Surrogate-model predictions

ML-predicted r2SCAN+rVV10 run on P63/mmc Hf(10-10) on Pm-3m FeCo(110) finished: ideal work of separation (W_sep) = 4.25 J/m^2
ML-predicted r2SCAN+rVV10 run on tetragonal PdHg(111)/orthorhombic ZrPtGe(100) interface finished: ideal work of separation (W_sep) = 3.63 J/m^2
ML-predicted r2SCAN+rVV10 run on orthorhombic Pd3Te2(021)/hexagonal Re(10-10) interface finished: ideal work of separation (W_sep) = 3.13 J/m^2
ML-predicted r2SCAN+rVV10 run on P-3m1 Ni2In3(10-10) on Pnma GeSe(100) (remark: this method failed a lab check: work of separation) finished: ideal work of separation (W_sep) = 1.03 J/m^2
ML-predicted r2SCAN+rVV10 run on cubic LaMg(100)/hexagonal NbSi2(10-10) interface finished: ideal work of separation (W_sep) = 2.95 J/m^2
ML-predicted r2SCAN+rVV10 run on Immm Na2PtO2(011) on Ibam SiSe2(110) finished: ideal work of separation (W_sep) = 0.37 J/m^2
ML-predicted r2SCAN+rVV10 run on film of Re(0001) on CeO2(110) (fluorite type) (remark: this method failed a lab check: a work of adhesion's change between two substrates) finished: separation work = 1.82 J/m^2
ML-predicted r2SCAN+rVV10 run on tetragonal NbPd3(112)/tetragonal ZrH2(101) interface finished: ideal work of separation (W_sep) = 2.87 J/m^2